Surrogate-model predictions

ML-hybrid DFT (HSE06) gives the (Ti_Y + K_i) complex in cubic Y2O3 in Ia-3 an association energy (positive means attraction) for neutral pair from neutral constituents of 1.27 eV.
ML-predicted hybrid DFT (HSE06) predicts that Ge on Zr's site next to Sr on Hf's site in HfZrO4 in Pc (an ordered alloy) has an association energy (positive means attraction) for neutral pair from neutral constituents of 1.02 eV.
ML-DFT (r2SCAN) predicts that the Ti–vacancy pair moving on the Si sublattice in orthorhombic NiSi in Pnma (orthorhombic) has a migration barrier of 1.69 eV.
surrogate hybrid DFT (HSE06) predicts that the (Be_Al + Si_Al) complex in alpha-Al2O3 has an association energy (positive means attraction) for neutral pair from neutral constituents of 7.13 eV.
surrogate hybrid DFT (HSE06) predicts that the (Cd_C + Cl_Si) complex in 4H-SiC has an association energy (positive means attraction) for (Cd_C-Cl_Si)⁻¹ formed from Cd_C⁻² + Cl_Si⁺¹ of 3.12 eV.
surrogate DFT (r2SCAN) gives Lu_i migration in InP (q=+3) a migration barrier of 1.69 eV.
ML-hybrid DFT (HSE06) gives the (Cr_i + Cu_i) complex in polar orthorhombic HfO2 in Pca21 an association energy (positive means attraction) for neutral pair from neutral constituents of 0.95 eV.
ML-estimated hybrid DFT (HSE06) predicts that the (Be_Ga + Li_Ga) complex in GaAs (remark: shallow levels aren't counted) has an E_c − ε(-2/-3) of 0.63 eV.
ML-estimated hybrid DFT (HSE06) predicts that the (B_C + Na_C) complex in cubic diamond (C) (remark: shallow levels aren't counted) has an ε(-2/-3) − E_v of 4.61 eV.
ML-hybrid DFT (HSE06) gives Zn on Ga's site next to interstitial vanadium (V, which isn't a vacancy) in InGaZnO4 in P2/m (an ordered alloy) (remark: shallow levels aren't counted) an ε(+1/0) − E_v of 2.89 eV.
ML-estimated hybrid DFT (HSE06) predicts that Li on Ga's site next to Se on O's site in β-Ga2O3 in C2/m has an association energy (positive means attraction) for (Li_Ga-Se_O)⁺² formed from Li_Ga⁰ + Se_O⁺² of 3.98 eV.
ML-estimated hybrid DFT (HSE06) predicts that Ge on Sn's site next to Mg on Sn's site in alpha-SnO in P4/nmm (remark: shallow levels aren't counted) has an ε(0/-2) − E_v of 0.5 eV.
ML-estimated hybrid DFT (HSE06) predicts that Ta_i migration in tetragonal SnO2 in P42/mnm (rutile, q=+4) has a migration barrier of 1.36 eV.
estimated hybrid DFT (HSE06) gives the (Nb_Si + P_O) complex in α-quartz SiO2 in P3221 (remark: shallow levels aren't counted) an E_c − ε(+3/+2) of 6.93 eV.
surrogate hybrid DFT (HSE06) gives Y migration by the interstitial mechanism in GeO2 in P42/mnm (rutile, charge +1) a migration barrier of 1.48 eV.
estimated hybrid DFT (HSE06) gives the (Cu_Ga + N_Sb) complex in GaSb an association energy (positive means attraction) for (Cu_Ga-N_Sb)⁰ formed from Cu_Ga⁰ + N_Sb⁰ of 0.17 eV.
ML-hybrid DFT (HSE06) gives La on Mg's site next to O on Mg's site in MgO in Fm-3m an association energy (positive means attraction) for (La_Mg-O_Mg)⁻² formed from La_Mg⁺¹ + O_Mg⁻³ of 2.19 eV.
estimated hybrid DFT (HSE06) predicts that the (As_N + F_i) complex in GaN (remark: shallow levels aren't counted) has an ε(+3/+2) − E_v of 0.26 eV.
surrogate hybrid DFT (HSE06) gives Sr on Zn's site next to interstitial N in ZnTe in F-43m (remark: shallow levels aren't counted) an ε(0/-1) − E_v of 0.55 eV.
ML-predicted hybrid DFT (HSE06) predicts that the (Si_Zr + N_i) complex in monoclinic ZrO2 (remark: shallow levels aren't counted) has an ε(+1/-1) − E_v of 2.66 eV.
surrogate hybrid DFT (HSE06) gives the (In_i + Ni_i) complex in bixbyite In2O3 an association energy (positive means attraction) for Fermi level in the middle of the gap of -1.65 eV.
ML-hybrid DFT (HSE06) gives Ca_i migration in cubic Cu2O in Pn-3m (cuprite, q=+2) a migration barrier of 0.3 eV.
estimated hybrid DFT (HSE06) predicts that the (Ge_Al + Sn_Al) complex in AlN (remark: shallow levels aren't counted) has an ε(0/-2) − E_v of 4.92 eV.
ML-estimated DFT (r2SCAN) predicts that Au migration by the interstitial mechanism in YF3 in Pnma (orthorhombic, charge +2) has a migration barrier of 1.62 eV.
ML-estimated hybrid DFT (HSE06) gives the (C_Ti + Nb_Ti) complex in antiferrodistortive SrTiO3 an association energy (positive means attraction) for Fermi level at the conduction band minimum of 0.06 eV.
ML-hybrid DFT (HSE06) gives the (V_Si + H_i) complex in orthorhombic Si2N2O in Cmc21 an association energy (positive means attraction) for (V_Si-H_i)⁻¹ formed from V_Si⁻² + H_i⁺¹ of 3.95 eV.
surrogate hybrid DFT (HSE06) gives the (Al_Si + P_Hf) complex in hafnon (HfSiO4) (remark: shallow levels aren't counted) an ε(-2/-4) − E_v of 6.28 eV.
ML-estimated hybrid DFT (HSE06) gives the (Te_S + V_W) complex in tungstenite (WS2) in P63/mmc (remark: shallow levels aren't counted) an ε(-1/-2) − E_v of 0.77 eV.
surrogate DFT (r2SCAN) predicts that K_i migration in cubic CaF2 in Fm-3m (fluorite-type, q=+1) has a migration barrier of 2.04 eV.
ML-hybrid DFT (HSE06) gives the (F_i + Ni_i) complex in Si an association energy (positive means attraction) for (F_i-Ni_i)⁺¹ formed from F_i⁺¹ + Ni_i⁰ of 0.21 eV.
ML-estimated hybrid DFT (HSE06) gives S on O's site next to Sn on Zn's site in wurtzite ZnO in P63mc (remark: shallow levels aren't counted) an E_c − ε(+2/+1) of 0.16 eV.
ML-predicted hybrid DFT (HSE06) predicts that the Ta–vacancy pair moving on the Sc sublattice in cubic Sc2O3 in Ia-3 (bixbyite, q=-2) has a migration barrier of 3.4 eV.